Surrogate-model predictions

Cu migration by the interstitial mechanism in MgO (space group Fm-3m) (rock-salt, charge +2) was studied in ML-r2SCAN, where its rate-limiting migration barrier equals 0.71 eV. Pt on interstitial sites carrying total charge +2 in InP (zinc-blende) was studied in ML-r2SCAN, where its activation energy for migration equals 1.07 eV. Within estimated r2SCAN, Hf migration by the interstitial mechanism in YOF (space group R-3m) (rhombohedral, charge +2) is found to have a migration barrier of 1.87 eV. Within ML-estimated r2SCAN, O_Te–V_Te pair [0] in zinc-blende CdTe is found to have a migration barrier of 1.9 eV.